Surrogate-model predictions

zinc-blende AlAs, P_As–V_As complex, q = -2 | ML-estimated r2SCAN | migration barrier 2.64 eV
4H-SiC, K substituting C and migrating via a C vacancy with charge +1 | ML-HSE06 | long-range migration barrier 4.86 eV
ZnS, Br atom at an interstitial site, q = +3, zinc-blende | ML-predicted r2SCAN | activation energy for migration 1.13 eV
tetragonal ZrO2, interstitial W atom in the +2 charge state | ML-r2SCAN | migration barrier 2.19 eV
ZnSe [F-43m], Ga(i) [+3], zinc-blende | ML-r2SCAN | migration barrier 1.27 eV
Ga2O3 [C2/m], Co migration by the interstitial mechanism, β-phase, charge 0 | ML-estimated HSE06 | migration energy 0.08 eV
HfO2 [P21/c], Fe in interstitial configuration, q = +3, monoclinic | ML-estimated r2SCAN | long-range migration barrier 3.33 eV
C [Fd-3m], Zn_i with charge +1, diamond-cubic | surrogate r2SCAN | kinetic barrier to long-range diffusion 0.89 eV
YF3 [Pnma], migration of interstitial chromium, orthorhombic, charge +1 | surrogate HSE06 | diffusion barrier 1.22 eV
CdTe, Mn(i), q = 0, zinc-blende | surrogate HSE06 | hopping barrier for long-range diffusion 0.45 eV
GaSb [F-43m], migration of interstitial zirconium, zinc-blende, charge +2 | ML-estimated r2SCAN | migration enthalpy 1.45 eV
TiO2, interstitially diffusing W with charge +2, anatase | estimated r2SCAN | migration barrier 1.76 eV
bcc Nb, vacancy-assisted Li on Nb sites (with V_Nb) | surrogate r2SCAN | kinetic barrier to long-range diffusion 0.9 eV
ZnTe [F-43m], mobile interstitial S, q = -2, zinc-blende | surrogate r2SCAN | diffusion barrier 1.2 eV
In2O3 [Ia-3], interstitial cobalt diffusion, bixbyite, charge +1 | ML-r2SCAN | rate-limiting migration barrier 0.91 eV
GeO2 [P42/mnm], Fe_Ge–V_Ge pair in charge state -3, rutile | ML-r2SCAN | migration barrier 2.8 eV
BeO [P63mc], Pd interstitial in the +2 charge state, wurtzite | ML-estimated HSE06 | rate-limiting migration barrier 1.54 eV
Si, +2 state of the Ba_Si-V_Si pair, diamond-cubic | estimated r2SCAN | activation energy for migration 2.4 eV
Ge [Fd-3m], -1 state of interstitially diffusing Ga, diamond-cubic | ML-r2SCAN | migration enthalpy 0.82 eV
Ta [Im-3m], In hopping via vacancies, bcc, on Ta's site, paired with a vacancy of Ta | surrogate r2SCAN | migration enthalpy 0.95 eV
InGaAs2 [P-4m2], Pt migration by the interstitial mechanism, ordered zinc-blende, charge +2 | ML-predicted r2SCAN | long-range migration barrier 0.78 eV
InP [F-43m], chlorine hopping via vacancies, zinc-blende, on P's site, paired with a vacancy of P, charge +1 | surrogate r2SCAN | migration enthalpy 2.2 eV
SiGe, ordered as zinc blende (the real alloy is random), interstitially diffusing Pd in charge state +1 | estimated HSE06 | hopping barrier for long-range diffusion 0.34 eV
wurtzite AlN, Fe(i) in charge state +1 | estimated HSE06 | migration barrier 1.23 eV
Y3Al5O12, +1 state of Br_int, garnet | ML-r2SCAN | migration enthalpy 0.72 eV
HfSiO4 [I41/amd], vanadium migration by the interstitial mechanism, zircon-type, charge +3 | ML-estimated HSE06 | migration barrier 0.82 eV
WS2, In(i)(+3), bulk 2H | ML-estimated HSE06 | migration barrier 1.17 eV
YOF [R-3m], C migration by the interstitial mechanism, rhombohedral, charge +2 | estimated r2SCAN | energy barrier for diffusion (excluding formation) 1.21 eV
NiSi [Pnma], vacancy-mediated Ge diffusion, orthorhombic, on Si's site, paired with a vacancy of Si | ML-r2SCAN | migration energy 1.69 eV
Y2O3 [Ia-3], Sc on interstitial sites, q = +3, bixbyite | ML-predicted r2SCAN | kinetic barrier to long-range diffusion 1.69 eV
Al2O3 [C2/m], As migration by the interstitial mechanism, θ-phase, charge +1 | ML-estimated r2SCAN | activation energy for migration 0.5 eV
rock-salt MgO, interstitial Co in the +2 charge state | ML-predicted r2SCAN | rate-limiting migration barrier 0.53 eV